Estimated by a model fitted to DFT

Task: estimate the surrogate hybrid DFT (HSE06) result for Ta on Hf's site next to interstitial vanadium (V, which isn't a vacancy) in monoclinic HfO2 (P21/c) (remark: shallow levels aren't counted).
Answer: transition level above valence band (+1/0) 4.23 eV

Task: estimate the surrogate HSE06 result for a Co interstitial beside a Sr_Al substitution in wurtzite AlN (P63mc) (remark: shallow levels aren't counted).
Answer: thermodynamic -1/-2 level above the valence band 5.59 eV

Q: What does estimated HSE06 give for C substituting for Ge with a single Sb atom replacing Ge as its nearest neighbour in rutile GeO2 (P42/mnm) (remark: shallow levels aren't counted)?
A: The thermodynamic charge transition level (+1/-1) from the valence band is 3.61 eV.

Task: estimate the ML-HSE06 result for a Co_i interstitial beside Ge replacing a Si atom in 4H-SiC (remark: shallow levels aren't counted).
Answer: ε(0/-1) above the valence band maximum 3.04 eV

Q: What does ML-HSE06 give for a complex of a single Ba atom replacing Al and Li substituting for Al at nearest-neighbour separation in α-Al2O3 (R-3c) (remark: shallow levels aren't counted)?
A: The energy of the 0/-1 transition above the valence band top is 1.92 eV.

Task: estimate the ML-HSE06 result for the O interstitial as a nearest neighbour of Mn at an interstitial site in monoclinic ZrO2 (remark: shallow levels aren't counted).
Answer: (0/-1) level measured from the valence band maximum 3.25 eV

Q: What does ML-HSE06 give for the P_Cu-Si_Cu pair in Cu2O (Pn-3m) (remark: shallow levels aren't counted)?
A: The ε(+1/0) above the valence band maximum is 1.56 eV.

Q: What does surrogate HSE06 give for a Be_i interstitial beside gallium substituting for nitrogen in wurtzite GaN (remark: shallow levels aren't counted)?
A: The +4/+3 ionization level above the VBM is 0.47 eV.

Task: estimate the ML-predicted HSE06 result for As on the Si site paired with an extra, interstitial Fe atom in α-quartz SiO2 (remark: shallow levels aren't counted).
Answer: +2/+1 level, VBM-referenced 1.56 eV

Task: estimate the surrogate HSE06 result for Al on the Si sublattice next to a single Cl atom replacing O in ZrSiO4 (I41/amd) (remark: shallow levels aren't counted).
Answer: ε(+1/0) above the valence band maximum 0.62 eV

Task: estimate the surrogate HSE06 result for B on In's site next to interstitial C in zinc-blende InP (remark: shallow levels aren't counted).
Answer: ε(0/-1) above the valence band maximum 1.33 eV

Q: What does ML-HSE06 give for the Zn_Ga-F_i complex in cubic GaAs (remark: shallow levels aren't counted)?
A: The 0/-2 ionization level above the VBM is 0.61 eV.

Task: estimate the surrogate HSE06 result for Y substituting for Zr and N on the O sublattice side by side in HfZrO4 (Pc) (an ordered alloy) (remark: shallow levels aren't counted).
Answer: ε(+1/0) above the valence band maximum 1.97 eV

Q: What does ML-HSE06 give for As on the N sublattice directly beside a single Ge atom replacing Si in beta-Si3N4 (remark: shallow levels aren't counted)?
A: The ε(0/-2) above the valence band maximum is 4.37 eV.

Q: What does ML-estimated HSE06 give for Ge substituting for Si adjacent to one Ag atom in place of a host Si atom in diamond cubic Si (remark: shallow levels aren't counted)?
A: The ε(+1/0) referenced to the valence band edge is 0.19 eV.

Task: estimate the estimated HSE06 result for Al on W's site next to Ti on W's site in 2H-WSe2 (remark: shallow levels aren't counted).
Answer: -1/-2 level relative to the VBM 0.56 eV

Task: estimate the ML-estimated HSE06 result for the C_O-Ni_i complex in hexagonal La2O3 (remark: shallow levels aren't counted).
Answer: ε(+6/+4) referenced to the valence band edge 2.22 eV

Q: What does ML-predicted HSE06 give for the nearest-neighbour pair of a vacant O site and substitutional Hf on the In site in bixbyite In2O3 (remark: shallow levels aren't counted)?
A: The ε(+3/+1) above the valence band maximum is 2.38 eV.